Rough figures, taken from calculations and perturbed at random

approximate HSE06 run on monoclinic Ga2O3, complex formed by substitutional calcium on the gallium site and an oxygen vacancy (Ca(Ga)–V(O)) finished: binding energy Eb (energy released on pairing) for Ca(Ga)^0 + V(O)^+2 → (Ca(Ga)–V(O))^+2 = 1.01 eV
approximate HSE06 run on monoclinic HfO2 in P21/c, Ba on Hf's site next to Lu on Hf's site (remark: the host may rearrange around Ba_Hf–Lu_Hf(0); the host may rearrange around Ba_Hf(+1); a lower state of Ba_Hf(+1) may be missing) finished: binding energy Eb (energy released on pairing) for Fermi level at the host's own trapped hole's level = -0.22 eV
approximate HSE06 run on AlN, complex formed by substitutional oxygen on the nitrogen site and substitutional scandium on the aluminum site (O(N)–Sc(Al)) finished: binding energy Eb (energy released on pairing) for O(N)^-1 + Sc(Al)^0 → (O(N)–Sc(Al))^-1 = 0.5 eV
approximate HSE06 run on 4H-SiC in P6_3mc, no. 186, complex formed by a carbon-on-silicon antisite and substitutional fluorine on the carbon site (C(Si)–F(C)) finished: binding energy Eb (energy released on pairing) for C(Si)^0 + F(C)^-1 → (C(Si)–F(C))^-1 = 2.55 eV
approximate HSE06 run on GaN, complex formed by substitutional carbon on the nitrogen site and substitutional calcium on the gallium site (C(N)–Ca(Ga)) finished: binding energy Eb (energy released on pairing) for C(N)^+1 + Ca(Ga)^+1 → (C(N)–Ca(Ga))^+2 = 2.46 eV
approximate HSE06 run on Si, complex formed by gold on a lattice site and hydrogen at an interstitial site (Au(Si)–H(i)) finished: binding energy Eb (energy released on pairing) for neutral pair from neutral constituents = 1.58 eV
approximate HSE06 run on monoclinic ZrHfO4 in Pc, no. 7, complex formed by substitutional tungsten on the hafnium site and substitutional yttrium on the hafnium site (W(Hf)–Y(Hf)), ordered alloy structure (remark: some electrons of W_Hf–Y_Hf(-4) may be the host's own; some electrons of W_Hf(-3) may be the host's own) finished: binding energy Eb (energy released on pairing) for W(Hf)^-3 + Y(Hf)^-1 → (W(Hf)–Y(Hf))^-4 = 0.33 eV
approximate HSE06 run on alpha-Al2O3, complex formed by substitutional gallium on the aluminum site and copper at an interstitial site (Ga(Al)–Cu(i)) (remark: the host may rearrange around Ga_Al–Cu_i(-1); some electrons of Ga_Al(-2) may be the host's own; the host may rearrange around Cu_i(-1)) finished: binding energy Eb (energy released on pairing) for Fermi energy at the conduction band edge = 0.33 eV